Approximate values: calculated results with some random noise added.

System: a hafnium vacancy defect next to sulfur incorporated on the oxygen sublattice in m-HfO$_2$ (remark: S_O–v_Hf can rearrange into a lower defect); functional: approximate DFT (r2SCAN); metastable (+/2+) defect level above the top of the valence band: 3.0 eV.
Estimated metastable (0/+) defect level above the top of the valence band for sulfur incorporated on the phosphorus sublattice next to sulfur incorporated on the phosphorus sublattice in zinc-blende GaP (remark: the host may rearrange around S_P–S_P(0)) (approximate hybrid DFT (HSE06)): 1.54 eV.
The approximate DFT (r2SCAN) functional places the metastable (0/+) defect level above the top of the valence band for C on O's site next to Ti on Hf's site in HfO2 (Pca21) at 2.3 eV.
The metastable (0/+) defect level above the top of the valence band that approximate hybrid DFT (HSE06) assigns to hydrogen at an interstitial site next to magnesium incorporated on the aluminum sublattice in corundum (Al$_2$O$_3$) is about 0.6 eV.
System: titanium incorporated on the hafnium sublattice next to phosphorus incorporated on the silicon sublattice in zircon-type HfSiO$_4$ (remark: P_Si–Ti_Hf(-5) may not be converged); functional: approximate DFT (r2SCAN); metastable (5-/4-) defect level above the top of the valence band: 6.0 eV.
The approximate hybrid DFT (HSE06) number for the metastable (2+/3+) defect level above the top of the valence band of nitrogen incorporated on the oxygen sublattice in wurtzite ZnO (remark: the host may rearrange around N_O(+3)) is about 1.16 eV.
Here the metastable (+/2+) defect level above the top of the valence band for zinc incorporated on the aluminum sublattice next to carbon incorporated on the nitrogen sublattice in wurtzite AlN (P6$_3$mc) is given by approximate hybrid DFT (HSE06) as about 1.08 eV.
Approximate hybrid DFT (HSE06) predicts the metastable (3-/2-) defect level above the top of the valence band for La on Hf's site next to Si on Hf's site in monoclinic HfO2 (P21/c) (remark: some electrons of La_Hf–Si_Hf(-3) may be the host's own) to be about 4.63 eV.
The approximate DFT (r2SCAN) functional places the metastable (+/2+) defect level above the top of the valence band for titanium incorporated on the silicon sublattice next to fluorine incorporated on the carbon sublattice in 4H-SiC (P6$_3$mc) at 0.9 eV.
Property: metastable (2-/-) defect level above the top of the valence band; system: an oxygen self-interstitial next to fluorine incorporated on the oxygen sublattice in A-type La$_2$O$_3$ (remark: F_O–O_i(-1) has rearranged away from the named sites); approximate hybrid DFT (HSE06) value: 4.93 eV.
Within the approximate DFT (r2SCAN) approximation, the metastable (+/2+) defect level above the top of the valence band for C on O's site next to interstitial H in β-Ga2O3 (C2/m) takes the value 1.17 eV.
For oxygen incorporated on the nitrogen sublattice in beta-Si$_3$N$_4$ (P6$_3$/m) (remark: the host may rearrange around O_N(-1)), we find the approximate PBE0 metastable (-/0) defect level above the top of the valence band to be about 4.16 eV.
According to approximate DFT (r2SCAN), the metastable (0/+) defect level above the top of the valence band for hydrogen at an interstitial site next to a titanium vacancy defect in rutile TiO$_2$ (remark: sensitive to the host's soft mode; the host may rearrange around v_Ti–H_i(+1); the host may rearrange around v_Ti–H_i(0)) equals about 0.03 eV.
